This document contains no calculations or measurements, only machine-learned estimates of what each named method would give. Some random noise has been added.

The impurity-modified work of separation for the Sr (111)/W-terminated WC (0001) interface with 4.3 Cl atoms per square nanometre (remark: not checked against measurements), according to ML-predicted r²SCAN, is 1.95 J/m².
For the segregation energy (minimum dopant energy over interface sites minus its energy within the semiconductor) of an interstitial S atom at the buried interface of RhGa (relaxed from COD 1540930)-covered Si (001) (remark: an idealized interface), ML-predicted r²SCAN yields -2.9 eV.
Result for a nearest-neighbor Te_C–Ta_Si pair in 4H-silicon carbide (P6_3mc), ML-predicted HSE level, binding energy (positive if they attract) (between neutral defects): 1.23 eV.
ML-predicted HSE puts the binding energy E<sub>b</sub> for neutral defects (energy released on pairing) for a vacancy of Sn next to interstitial Cl in rutile SnO2 (P42/mnm) at 6.8 eV.
Q: What is the ML-predicted HSE binding energy (positive if they attract) (between neutral defects) for the complex formed by a Te atom occupying an O lattice site and the S interstitial in MgO (magnesium oxide)? A: 0.6 eV.
If ML-predicted r2SCAN+rVV10 is used for a film of Nb (110) on tetragonal zirconia-type HfO2 (101) with an amount of Si equivalent to 0.11 ML at the interface (remark: this method failed a lab check: a work of adhesion's change between two substrates), the resulting relaxed film-substrate work of separation is 1.88 J/m².
With ML-predicted r²SCAN, the work of separation (relaxed separated slabs minus the joined interface, per unit area, with the impurity on its preferred side) for Pt3Sn (111) deposited over S impurities at 5.0e14 cm⁻² on Y2Si2O7 (110) (remark: not checked against measurements) is 0.2 J/m².
Within the ML-predicted HSE approximation, the incremental binding energy (separate cluster and interstitial minus the combined complex, all neutral) for a vacancy whose nearest neighbours include one B in diamond cubic Si (Fd$\bar{3}$m) with the Pd_i defect attached takes the value about 4.0 eV.
